These calculated values have been blurred a little, so none is exact

Formula & System & Theory & Remark & Result \\
\hline
wurtzite GaN & Ga vacancy beside Mg at a Ga site & approximate HSE06 & Mg_Ga–v_Ga can rearrange into a lower defect & transition level above valence band (-1/-2) 1.55 eV \\
monoclinic HfO2 & complex of S in place of one O atom and an extra, interstitial O atom & approximate HSE06 & S_O–O_i(+4) has rearranged away from the named sites; S_O–O_i(+2) has rearranged away from the named sites & position of the +4/+2 level above the VBM 1.88 eV \\
monoclinic ZrO2 & C_O-Ge_Zr pair & approximate HSE06 & some electrons of C_O–Ge_Zr(-4) may be the host's own & position of the -2/-4 level above the VBM 4.62 eV \\